Machine-learning estimates, not calculations

ML-r²SCAN+rVV10 gives ZnSnP2(110) (I-42d) deposited on InS(100) (Pnnm) an ideal work of separation (W_sep) of 0.57 J/m².
ML-r²SCAN+rVV10 gives LaCu2(0001) (P6/mmm) deposited on RbPrSe2(0001) (R-3m) (remark: this method failed a lab check: work of separation) an ideal work of separation (W_sep) of 0.69 J/m².